Machine-learning estimates, not calculations

According to estimated r2SCAN+rVV10, the Al$_{3}$Sc(111)/BaF$_{2}$(111) (fluorite structure) interface (remark: this method failed a lab check: a work of adhesion's change between two substrates) has a separation work of 0.55 J/m2.
According to estimated r2SCAN+rVV10, a cubic Co$_{2}$FeAl(100)/monoclinic CoGe(001) junction has an ideal work of separation (W$_{sep}$) of 4.01 J/m2.
At the estimated r2SCAN+rVV10 level, R-3m MgCN2(01-12) on R-3 Y6WO12(01-12) shows an ideal work of separation (W$_{sep}$) of 1.05 J/m2.
At the estimated r2SCAN+rVV10 level, a cubic ScSe(100)/tetragonal Rb$_{2}$HgO$_{2}$(101) junction (remark: this method failed a lab check: work of separation) shows an ideal work of separation (W$_{sep}$) of 0.76 J/m2.
According to estimated r2SCAN+rVV10, a cubic Pd(110)/orthorhombic PtGe(001) junction has an ideal work of separation (W$_{sep}$) of 3.8 J/m2.
At the estimated r2SCAN+rVV10 level, a cubic RhSi(110)/hexagonal Ti$_{3}$SiC$_{2}$(0001) junction shows an ideal work of separation (W$_{sep}$) of 4.22 J/m2.
According to estimated r2SCAN+rVV10, a hexagonal Sr(0001)/orthorhombic PtGe(001) junction has an ideal work of separation (W$_{sep}$) of 2.11 J/m2.
At the estimated r2SCAN+rVV10 level, a cubic Na$_{3}$OCl(110)/cubic TmNiSb(110) junction shows an ideal work of separation (W$_{sep}$) of 1.31 J/m2.
At the estimated r2SCAN+rVV10 level, a hexagonal Ti(10$\bar{1}$1)/cubic KMnF$_{3}$(111) junction (remark: this method failed a lab check: work of separation) shows an ideal work of separation (W$_{sep}$) of 2.77 J/m2.
At the estimated r2SCAN+rVV10 level, Fm-3m HfB12(110) on Im-3m Na(110) shows an ideal work of separation (W$_{sep}$) of 1.93 J/m2.
According to estimated r2SCAN+rVV10, Fd-3m PrPt2(100) on P63/mmc TaS2(0001) has an ideal work of separation (W$_{sep}$) of 1.97 J/m2.
According to estimated r2SCAN+rVV10, F-43m BeTe(111)B on P-3m1 MgBe2N2(0001) has an ideal work of separation (W$_{sep}$) of 0.78 J/m2.
At the estimated r2SCAN+rVV10 level, Fm-3m InTe(100) on P4/mmm MnPt(001) shows an ideal work of separation (W$_{sep}$) of 2.24 J/m2.
At the estimated r2SCAN+rVV10 level, a cubic NaCl(100)/cubic Li$_{2}$O(111) junction shows an ideal work of separation (W$_{sep}$) of 0.26 J/m2.
According to estimated r2SCAN+rVV10, a cubic YPd$_{3}$(100)/cubic NaI(100) junction (remark: this method failed a lab check: work of separation) has an ideal work of separation (W$_{sep}$) of 0.81 J/m2.
According to estimated r2SCAN+rVV10, a monoclinic TaAs$_{2}$(10$\bar{1}$)/cubic ThSe(100) junction has an ideal work of separation (W$_{sep}$) of 1.62 J/m2.
According to estimated r2SCAN+rVV10, a hexagonal AlB$_{2}$(10$\bar{1}$1)/tetragonal Cr$_{5}$B$_{3}$(101) junction has an ideal work of separation (W$_{sep}$) of 4.64 J/m2.
According to estimated r2SCAN+rVV10, an orthorhombic NiSi(001)/rhombohedral PtCoO$_{2}$(11$\bar{2}$0) junction has an ideal work of separation (W$_{sep}$) of 3.06 J/m2.
At the estimated r2SCAN+rVV10 level, an orthorhombic CuSe$_{2}$(010)/tetragonal IrO$_{2}$(100) junction shows an ideal work of separation (W$_{sep}$) of 1.16 J/m2.
According to estimated r2SCAN+rVV10, P63/mcm Y5Si3(10-10) on Pnma HfSi(110) has an ideal work of separation (W$_{sep}$) of 2.37 J/m2.
According to estimated r2SCAN+rVV10, a tetragonal MoSi$_{2}$(110)/cubic ZnSe(111)A junction (remark: this method failed a lab check: work of separation) has an ideal work of separation (W$_{sep}$) of 1.09 J/m2.
According to estimated r2SCAN+rVV10, Fm-3m PmPo(100) on P63/mmc Nb2AlC(0001) has an ideal work of separation (W$_{sep}$) of 2.44 J/m2.
At the estimated r2SCAN+rVV10 level, a hexagonal La(0001)/SnSe(100) [Pnma] junction (remark: this method failed a lab check: work of separation) shows an ideal work of separation (W$_{sep}$) of 1.62 J/m2.
At the estimated r2SCAN+rVV10 level, Im-3m Cr(110) on R-3m LiRhO2(10-14) (remark: this method failed a lab check: work of separation) shows an ideal work of separation (W$_{sep}$) of 4.18 J/m2.
According to estimated r2SCAN+rVV10, the Pt$_{3}$Sn(111)/Ta-terminated TaN(0001) (tungsten carbide structure) interface (remark: this method has passed no lab check, and failed one on pairs that react) has a separation work of 5.47 J/m2.
According to estimated r2SCAN+rVV10, P63/mmc Ti(10-10) on I4/mcm Mo5Si3(100) has an ideal work of separation (W$_{sep}$) of 4.72 J/m2.
According to estimated r2SCAN+rVV10, a cubic YAg(111)/cubic Cu$_{3}$Au(100) junction has an ideal work of separation (W$_{sep}$) of 3.15 J/m2.
At the estimated r2SCAN+rVV10 level, P63/mmc Er(0001) on Cmcm NiB(111) shows an ideal work of separation (W$_{sep}$) of 3.8 J/m2.
At the estimated r2SCAN+rVV10 level, P-6m2 MoC(10-10) on Fd-3m Ge(110) (remark: this method failed a lab check: work of separation) shows an ideal work of separation (W$_{sep}$) of 2.56 J/m2.
According to estimated r2SCAN+rVV10, an orthorhombic Si$_{2}$N$_{2}$O(110)/cubic AgCl(110) junction has an ideal work of separation (W$_{sep}$) of 1.08 J/m2.
At the estimated r2SCAN+rVV10 level, a cubic Al(100)/orthorhombic RuB$_{2}$(110) junction shows an ideal work of separation (W$_{sep}$) of 2.98 J/m2.
At the estimated r2SCAN+rVV10 level, a tetragonal Cr$_{5}$B$_{3}$(101)/cubic Pd(111) junction shows an ideal work of separation (W$_{sep}$) of 4.92 J/m2.